Learned estimates of DFT results for possibly hypothetical materials (not calculations).

| Crystal | Functional | Ideal work of separation (unrelaxed) [J/m²] |
|---|---|---|
| monolayer SnSe2 on Cu(110) | ML-r²SCAN+rVV10 | 3.69 |
| monolayer WSi2N4 on Ti2CCl2 | ML-r²SCAN+rVV10 | 0.29 |